Estimates, from a fitted model

Each compound, then its ML-estimated heat of formation [eV per atom]
Rb₃CdO₃ -1.30
K2P2O7 -2.45
Li₂MgMnBr₆ -1.65
AuCl₄Cs -1.09
Sb₇.₆Gd₀.₄Se₈.₁ -0.34
K₂O₃ -1.09
EuBr3 -2.03
HSSc -1.53